Estimates for ideal, clean interfaces

Task: estimate the ML-estimated r2SCAN+rVV10 result for the orthorhombic Co2Si (100)/tetragonal CaMoO4 (112) interface (remark: this method failed a lab check: work of separation).
Answer: work of separation 1.5 J/m²

Task: estimate the ML-estimated r2SCAN+rVV10 result for a Ta (110)/Ta-ended Ta2AlC (0001) stack (remark: this method has passed no lab check, and failed one on pairs that react).
Answer: work of separation 5.7 J/m²

Task: estimate the ML-estimated r2SCAN+rVV10 result for the orthorhombic Fe3Al2Si4 (010)/orthorhombic P2O5 (100) interface (remark: this method failed a lab check: work of separation).
Answer: work of separation 0.9 J/m²

Task: estimate the ML-estimated r2SCAN+rVV10 result for the orthorhombic NiSi (001)/cubic LuMg (110) interface.
Answer: work of separation 3.1 J/m²

Task: estimate the ML-estimated r2SCAN+rVV10 result for the cubic Laves phase PrPt2 (100)/cubic AuZn (111) interface.
Answer: work of separation 2.8 J/m²

Q: What does ML-estimated r2SCAN+rVV10 give for the rhombohedral MoS2 (0001)/cubic AlP (100) interface?
A: The work of separation is 0.3 J/m².

Q: What does ML-estimated r2SCAN+rVV10 give for Pm-3m Fe4N(110) on Cmcm YSi(111)?
A: The work of separation is 2.8 J/m².

Q: What does ML-estimated r2SCAN+rVV10 give for the hexagonal Pt2Ge (10-10)/cubic Li2Se (110) interface (remark: this method failed a lab check: work of separation)?
A: The work of separation is 1.1 J/m².

Task: estimate the ML-estimated r2SCAN+rVV10 result for the hexagonal Ti2AlC (0001)/tetragonal ZrO2 (001) interface (remark: this method failed a lab check: work of separation).
Answer: work of separation 3.3 J/m²

Q: What does ML-estimated r2SCAN+rVV10 give for the trigonal HfTe2 (0001)/cubic ScPt (111) interface?
A: The work of separation is 1.2 J/m².

Task: estimate the ML-estimated r2SCAN+rVV10 result for Fm-3m InTe(111) on Pnma Nb2C(100).
Answer: work of separation 2.3 J/m²

Task: estimate the ML-estimated r2SCAN+rVV10 result for the rock-salt TbAs (100)/monoclinic CaGa4O7 (100) interface (remark: this method failed a lab check: work of separation).
Answer: work of separation 1.5 J/m²

Task: estimate the ML-estimated r2SCAN+rVV10 result for the cubic DyH2 (110)/M-LiTa3O8 (110) interface (remark: this method failed a lab check: work of separation).
Answer: work of separation 1.7 J/m²

Task: estimate the ML-estimated r2SCAN+rVV10 result for the rhombohedral Y2C (0001)/fcc Pb (100) interface.
Answer: work of separation 2 J/m²

Task: estimate the ML-estimated r2SCAN+rVV10 result for the cubic CsHgF3 (110)/orthorhombic Sb2Se3 (100) interface.
Answer: work of separation 0.4 J/m²

Task: estimate the ML-estimated r2SCAN+rVV10 result for the cubic Co2MnSi (111)/hexagonal K3Sb (0001) interface (remark: this method failed a lab check: work of separation).
Answer: work of separation 1 J/m²

Q: What does ML-estimated r2SCAN+rVV10 give for the cubic Ar (100)/rock-salt MgO (100) interface?
A: The work of separation is 0.2 J/m².

Q: What does ML-estimated r2SCAN+rVV10 give for the rhombohedral LiPb (01-12)/hexagonal NbAu2 (10-11) interface?
A: The work of separation is 2 J/m².

Task: estimate the ML-estimated r2SCAN+rVV10 result for the hexagonal Mo2GaC (0001)/hexagonal YCu5 (10-10) interface.
Answer: work of separation 3.7 J/m²

Task: estimate the ML-estimated r2SCAN+rVV10 result for the trigonal ZrTe2 (0001)/rhombohedral RbDyO2 (0001) interface (remark: this method failed a lab check: work of separation).
Answer: work of separation 0.4 J/m²

Q: What does ML-estimated r2SCAN+rVV10 give for the cubic ZrN (100)/tetragonal InGaSb2 (001) [zincblende (100)] interface (remark: this method failed a lab check: work of separation)?
A: The work of separation is 1.4 J/m².

Q: What does ML-estimated r2SCAN+rVV10 give for the fcc Ni (100)/monoclinic NbAs2 (10-1) interface?
A: The work of separation is 3 J/m².

Task: estimate the ML-estimated r2SCAN+rVV10 result for the tetragonal WB (001)/B2 ErMg (110) interface.
Answer: work of separation 3.4 J/m²

Task: estimate the ML-estimated r2SCAN+rVV10 result for the tetragonal HfSiS (001)/orthorhombic Ge2ON2 (010) interface (remark: this method failed a lab check: work of separation).
Answer: work of separation 0.5 J/m²

Task: estimate the ML-estimated r2SCAN+rVV10 result for the γ′-Cu3Al (100)/orthorhombic BaCO3 (100) interface (remark: this method failed a lab check: work of separation).
Answer: work of separation 0.7 J/m²

Q: What does ML-estimated r2SCAN+rVV10 give for the L12 HfIr3 (100)/tetragonal AuI (001) interface (remark: this method failed a lab check: work of separation)?
A: The work of separation is 1.3 J/m².

Q: What does ML-estimated r2SCAN+rVV10 give for Pm-3m YbIn(110) on P63/mmc Pm(0001)?
A: The work of separation is 2 J/m².

Q: What does ML-estimated r2SCAN+rVV10 give for the defect chalcopyrite ZnAl2Te4 (100)/cubic PtP2 (100) interface?
A: The work of separation is 0.7 J/m².

Task: estimate the ML-estimated r2SCAN+rVV10 result for I4/m Nb5Te4(100) on Fm-3m Al(111).
Answer: work of separation 0.4 J/m²

Task: estimate the ML-estimated r2SCAN+rVV10 result for the L12 CuAu3 (100)/CsCl-type NdHg (110) interface.
Answer: work of separation 2.6 J/m²

Task: estimate the ML-estimated r2SCAN+rVV10 result for the orthorhombic Ca3AsN (100)/cubic Tl2PtCl6 (110) interface.
Answer: work of separation 1.3 J/m²

Q: What does ML-estimated r2SCAN+rVV10 give for the bcc K (111)/trigonal Ti2O (0001) interface?
A: The work of separation is 1.3 J/m².